Estimated by a model fitted to DFT

surrogate r2SCAN+rVV10 predicts that I4/mcm CuAl2(101) on Fm-3m Pb(111) has a work of separation of 1.38 J/m².
surrogate r2SCAN+rVV10 predicts that Rb2O(110) [Fm-3m]/SnSe2(0001) [P-3m1] has a work of separation of 0.59 J/m².
surrogate r2SCAN+rVV10 predicts that R-3m YOF(0001) on P-3m1 AgScSe2(10-10) has a work of separation of 0.8 J/m².
surrogate r2SCAN+rVV10 predicts that Pbcn W2C(010) on P212121 Ag2GeO3(001) (remark: this method failed a lab check: work of separation) has a work of separation of 3.19 J/m².
surrogate r2SCAN+rVV10 predicts that the Sc2Si2O7(110) (thortveitite structure)/TiN(001) interface (remark: this method failed a lab check: a work of adhesion's change between two substrates) has a work of separation of 0.94 J/m².
surrogate r2SCAN+rVV10 gives Ir(111) [Fm-3m]/Mo5Si3(110) [I4/mcm] a work of separation of 5.55 J/m².
surrogate r2SCAN+rVV10 gives Ni2Si(001) [Pnma]/AgBr(110) [Fm-3m] (remark: this method failed a lab check: work of separation) a work of separation of 1.43 J/m².
surrogate r2SCAN+rVV10 gives P63/mmc NiSb(10-11) on Fm-3m Cu(100) a work of separation of 2.53 J/m².
surrogate r2SCAN+rVV10 gives Hf5Si3(0001) [P6_3/mcm]/NiTe2(0001) [P-3m1] a work of separation of 2.52 J/m².
surrogate r2SCAN+rVV10 predicts that Bi(01-12) [R-3m]/MnIr(101) [P4/mmm] has a work of separation of 1.98 J/m².
surrogate r2SCAN+rVV10 gives K2SO4(100) [Pnma]/Sr2Ge(010) [Pnma] a work of separation of 0.66 J/m².
surrogate r2SCAN+rVV10 predicts that I41md NbAs(101) on F-43m TmNiSb(110) (remark: this method failed a lab check: work of separation) has a work of separation of 2.61 J/m².
surrogate r2SCAN+rVV10 gives Bi3Se4(0001) [R-3m]/TaB(001) [Cmcm] a work of separation of 2.24 J/m².
surrogate r2SCAN+rVV10 gives LaZn(110) [Pm-3m]/CdF2(110) [Fm-3m] (remark: this method failed a lab check: work of separation) a work of separation of 2.34 J/m².
surrogate r2SCAN+rVV10 predicts that Sr(0001) [P6_3/mmc]/NbIr(101) [P4/mmm] has a work of separation of 2.11 J/m².
surrogate r2SCAN+rVV10 gives Pnma NiGe(001) on Fm-3m Co2FeAl(111) a work of separation of 3.78 J/m².
surrogate r2SCAN+rVV10 predicts that B6P(10-11) [R-3m]/PbF2(110) [Fm-3m] has a work of separation of 1.23 J/m².
surrogate r2SCAN+rVV10 gives the NbB(111) (CrB structure)/K(110) interface (remark: this method has passed no lab check, and failed one on pairs that react) a work of separation of 0.98 J/m².
surrogate r2SCAN+rVV10 gives TaAs2(10-1) [C2/m]/W(100) [Im-3m] a work of separation of 3.62 J/m².
surrogate r2SCAN+rVV10 gives Nb3Sn(111) [Pm-3n]/CeO2(111) [Fm-3m] (remark: this method failed a lab check: work of separation) a work of separation of 2.32 J/m².
surrogate r2SCAN+rVV10 gives P63/mmc Hf2S(0001) on Immm CsS(010) (remark: this method failed a lab check: work of separation) a work of separation of 1.77 J/m².
surrogate r2SCAN+rVV10 gives TaIr3(100) [Pm-3m]/Ag(100) [Fm-3m] a work of separation of 3.5 J/m².
surrogate r2SCAN+rVV10 predicts that TiO2(101) [I4_1/amd]/GeTe(11-20) [R3m] has a work of separation of 0.38 J/m².
surrogate r2SCAN+rVV10 gives NbIr(101) [P4/mmm]/NaBr(110) [Fm-3m] (remark: this method failed a lab check: work of separation) a work of separation of 0.68 J/m².
surrogate r2SCAN+rVV10 predicts that R-3m Y2C(0001) on Pna21 CdP2(100) (remark: this method failed a lab check: work of separation) has a work of separation of 1.78 J/m².
surrogate r2SCAN+rVV10 gives P21/c Pt5Se4(001) on Fd-3m Si(111) (remark: this method failed a lab check: work of separation) a work of separation of 1.98 J/m².
surrogate r2SCAN+rVV10 gives Nb3Au(100) [Pm-3n]/Ta2B(001) [I4/mcm] a work of separation of 4.52 J/m².
surrogate r2SCAN+rVV10 predicts that GaS(0001) [P6_3/mmc]/La4Ti3O12(01-12) [R-3] has a work of separation of 0.36 J/m².
surrogate r2SCAN+rVV10 predicts that LiI(111) [Fm-3m]/K2Se3(110) [Cmc2_1] has a work of separation of 0.36 J/m².
surrogate r2SCAN+rVV10 gives Ti(10-10) [P6_3/mmc]/TaAs(103) [I4_1md] a work of separation of 3.66 J/m².
surrogate r2SCAN+rVV10 gives P-4m2 InGaSb2(100) [zincblende (110)] on I4/mmm Ca4Bi2O(001) a work of separation of 0.48 J/m².
surrogate r2SCAN+rVV10 predicts that Ta2Ni(211) [I4/mcm]/TaAs2(20-1) [C2/m] has a work of separation of 3.57 J/m².